Output of a DFT surrogate for real and hypothetical materials (not simulated directly)

ML-r2SCAN+rVV10 shifted to the HSE06 gap run on monoclinic Cs₃SbTe₃ in C2/c, No. 15 finished: 589 nm birefringence = 0.41
ML-r2SCAN+U shifted to the HSE06 gap run on rhombohedral Zn₂Sb₃CrO₈ in R-3m, No. 166 finished: direct absorption onset at α = 10 μm⁻¹ = 3.33 eV